Neural-network predictions (not first-principles results):

When ZnAu2O4 (I41/a) (at 300 K) is calculated with ML-DFT-r2SCAN, the median lifetime (heat carriers) is 13.9 ps.
When H9N3O8Si10W2 (P2) is calculated with ML-DFT-r2SCAN, the r2SCAN gap without the coupling is 2.05 eV.